# Surrogate-model predictions for known or invented materials

ML-r²SCAN gives Mg2CO4 (space group Fd-3m) (at 300 K) a phonon frequency below which 90% of the heat is carried of 306 1/cm. ML-r²SCAN gives orthorhombic Ca₂LaZnGaCuO₇ (space group Imm2) (300 K) a phonon frequency below which 90% of the heat is carried of 300 1/cm.